Estimates for ideal, clean interfaces

{"compound": "tetragonal SrCu₂O₂ (101) covered by cubic LaRh₂ (100)", "method": "ML-estimated r2SCAN+rVV10", "remark": "this method failed a lab check: work of separation", "work of separation W_sep [J/m2]": 2}
{"compound": "rutile-type IrO₂ (101) covered by tetragonal CoPt (101)", "method": "ML-estimated r2SCAN+rVV10", "work of separation W_sep [J/m2]": 3.1}
{"compound": "CoAl (110) on top of IrO₂ (100)", "method": "ML-estimated r2SCAN+rVV10", "remark": "this method has passed no lab check, and failed one on pairs that react", "work of separation W_sep [J/m2]": 3.7}
{"compound": "ReO3-type ScF₃ (110) covered by body-centered cubic V (111)", "method": "ML-estimated r2SCAN+rVV10", "remark": "this method failed a lab check: work of separation", "work of separation W_sep [J/m2]": 1.3}
{"compound": "rhombohedral CuRhO₂ (011̄2) covered by rock-salt NiO (100)", "method": "ML-estimated r2SCAN+rVV10", "work of separation W_sep [J/m2]": 2.3}
{"compound": "orthorhombic Ca₂Si (001) covered by tetragonal Zr₅Te₄ (110)", "method": "ML-estimated r2SCAN+rVV10", "remark": "this method failed a lab check: work of separation", "work of separation W_sep [J/m2]": 1.3}
{"compound": "hexagonal TaB₂ (101̄1) covered by B2 HoHg (110)", "method": "ML-estimated r2SCAN+rVV10", "work of separation W_sep [J/m2]": 2.5}
{"compound": "I4/mmm Y2BiO2(001) on P6/mmm TaB2(10-11)", "method": "ML-estimated r2SCAN+rVV10", "work of separation W_sep [J/m2]": 2.4}